Approximate values from a learned model for materials that may not exist:

Within ML-r²SCAN+rVV10 with HSE06 band edges, KErS2(0001) covered by AgScO2(0001) (remark: 4f levels left out) is found to have a valence offset (film less substrate) of 0.37 eV. Within ML-r²SCAN+rVV10 with HSE06 band edges, the TiN(100)/PbCl2(001) interface (remark: this method failed a lab check) is found to have an electron barrier of 0.35 eV. Within ML-DFT-r2SCAN, the rhombohedral Ti3Cr8Al (11-20) surface (space group R3m) is found to have a work function of 4.07 eV. Within ML-r²SCAN+rVV10 with HSE06 band edges, the MoSi2(001)/ZnSb(010) interface (remark: this method failed a lab check) is found to have an electron barrier of 0.55 eV. CoSi2(111) on Y2GeO5(20-1) was studied in ML-r²SCAN+rVV10 (remark: this method failed a lab check), where its work of separation equals 1.31 J/m². Within ML-r²SCAN+rVV10 with HSE06 band edges, the Al(100)/BaAu2P4(001) interface (remark: this method failed a lab check) is found to have an electron barrier of 0.37 eV. tetragonal Cs2PtCl4 (space group I4/mmm) was studied in ML-DFT-HSE06, where its electronic permittivity equals 2.65. Within ML-DFT-r2SCAN, the Vac_Sc× defect in orthorhombic Sc5Bi3 (space group Pnma) (Sc-rich) is found to have a defect formation energy of 0.73 eV. BeO2H2(001) on WO3(001) was studied in ML-r²SCAN+rVV10 (remark: this method failed a lab check), where its work of separation equals 0.70 J/m². Within an ML model of the study of a defect (r²SCAN+rVV10, against HSE06's band edges), the Sc_Ti defect in trigonal YbTiSbO6 (space group P312) (remark: further charges may be stable) is found to have a defect's formation energy in mid-gap, under the growth that favours it of 0.78 eV. monoclinic Fr3LaF7 (space group Cm) was studied in ML-DFT-r2SCAN, where its mean electron mass equals 11.8 m_e. Within an ML model of a dielectric-dependent hybrid with spin–orbit coupling, a β-Al0.75Ga1.25O3/β-Al1.5In0.25Ga0.25O3 heterostructure on a (−201) β-Al0.5In0.25Ga1.25O3 substrate (remark: this method failed a lab check) is found to have an electron barrier from the first layer into the second of 0.45 eV. Within ML-DFT-r2SCAN, SrIrGe2 (space group Cmcm) is found to have a plasma frequency of 4.43 eV. Within ML-r²SCAN+rVV10, CdPdH2F8 (space group C2/m) is found to have an energy of formation of -1.77 eV/atom. zinc-antimony-selenium glass (11 at.% Zn, 5 at.% Sb and 84 at.% Se) was studied in ML-DFT-r2SCAN (remark: a learned potential made the glass), where its static dielectric constant equals 11.5. tetragonal ScAlSi2 (space group I-4m2) was studied in ML-DFT-r2SCAN, where its plasma frequency equals 4.03 eV.